Estimates for ideal, clean interfaces

Compound	Theory	Remark	Result
Zn(0001) [P63/mmc] on top of NiGe(001) [Pnma]	ML-estimated r2SCAN+rVV10	-	ideal work of separation (W_sep) 1.71 J m-2
Hf3AlN(021) [Cmcm] on top of Ta(110) [Im-3m]	ML-estimated r2SCAN+rVV10	-	ideal work of separation (W_sep) 4.42 J m-2
Re(0001) on a FeB-type HfSi(210) substrate	ML-estimated r2SCAN+rVV10	this method has passed no lab check, and failed one on pairs that react	separation work 4.3 J m-2
Ni3B(011) [Pnma] on top of LaN(100) [Fm-3m]	ML-estimated r2SCAN+rVV10	this method failed a lab check: work of separation	ideal work of separation (W_sep) 2.45 J m-2
TiAl(101) on ZnGa2O4(001) (spinel structure)	ML-estimated r2SCAN+rVV10	this method failed a lab check: a work of adhesion's change between two substrates	separation work 1.72 J m-2
YCo5(11-21) [P6/mmm] on top of SiC(110) [F-43m]	ML-estimated r2SCAN+rVV10	this method failed a lab check: work of separation	ideal work of separation (W_sep) 3.65 J m-2
ZrGe2(010) [Cmcm] on top of Ag2SO4(011) [Fddd]	ML-estimated r2SCAN+rVV10	this method failed a lab check: work of separation	ideal work of separation (W_sep) 1.73 J m-2
Sc3InN(110) [Pm-3m] on top of MnBi(10-10) [P63/mmc]	ML-estimated r2SCAN+rVV10	-	ideal work of separation (W_sep) 2.07 J m-2
Im-3m Cs(110) on Pm-3m YbHg(100)	ML-estimated r2SCAN+rVV10	-	ideal work of separation (W_sep) 0.8 J m-2
YGe(111) [Cmcm] on top of TaS2(0001) [P63/mmc]	ML-estimated r2SCAN+rVV10	-	ideal work of separation (W_sep) 1.53 J m-2
IrO2(101) [P42/mnm] on top of ThGe(100) [Fm-3m]	ML-estimated r2SCAN+rVV10	-	ideal work of separation (W_sep) 3.48 J m-2
B(10-11) [R-3m] on top of KErTe2(10-14) [R-3m]	ML-estimated r2SCAN+rVV10	-	ideal work of separation (W_sep) 1.62 J m-2